| Compound | Space group | Case | Method | Remark | Result |
|---|---|---|---|---|---|
| amorphous B-Si-H (37 at.% Si and 18 at.% H, balance B, 2.522 g/cc) | - | - | ML-r2SCAN+rVV10 | a learned potential made the glass | elastic modulus (E) 185 GPa |
| Ga2IrZn | Cmcm | (130) facet | ML-r2SCAN meta-GGA | - | E_surf 1.17 J m⁻² |
| LiRbS2 | Pnnm | (010) facet | ML-r2SCAN+rVV10 | - | ionization potential (IP) 3.34 eV |
| HfN in contact with Cd2SeTe(110) | - | - | ML-r2SCAN meta-GGA | - | interface energy E_int 0.94 J m⁻² |
| As2Ba4S | Fd-3m | - | ML-r2SCAN+rVV10 | - | electron band mass 0.39 m_e |
| BrGaSe | P3m1 | - | ML-r2SCANh | - | low-frequency dielectric constant 7.6 |
| zircon-type GdVO4(110)/orthorhombic Sr2In2O5(100) | - | - | ML-r2SCAN+rVV10 with HSE06 band edges | 4f levels left out | valence band offset ΔE_v (positive if lower in the substrate) -2.54 eV |
| K3NaPu2Se8Zr | P21 | - | ML-r2SCAN+rVV10 | - | hole effective mass m_h* 1.90 m_e |
| Lu2O5Sr2 | P-3m1 | - | ML-r2SCAN meta-GGA | - | shear modulus G 44.4 GPa |
| AsCuMoO6 | P312 | - | ML-r2SCAN+U | without LO-TO splitting | highest phonon wavenumber at q = 0 (without LO–TO splitting) 730 cm^-1 |
| film of V3Ti on a-ZrO2 | - | - | ML-r2SCAN meta-GGA | a learned potential made the glass; this method failed a lab check | effective work function (EWF) 3.85 eV |
| CoS8Ti4 | C2/m | - | ML-r2SCAN meta-GGA | - | shear modulus G 48.2 GPa |